ML-HSE06+SOC gives In0.375Ga0.625As/In0.5Al0.5As0.5P0.5 on InP(001) (remark: this method failed a lab check) a CBO (In0.5Al0.5As0.5P0.5 relative to In0.375Ga0.625As) of 0.73 eV.
ML-HSE06+SOC predicts that In0.75Ga0.25As0.4375P0.5625/GaAs0.5625Sb0.4375 on InAs(001) (remark: this method failed a lab check) has a CBO (GaAs0.5625Sb0.4375 relative to In0.75Ga0.25As0.4375P0.5625) of 0.14 eV.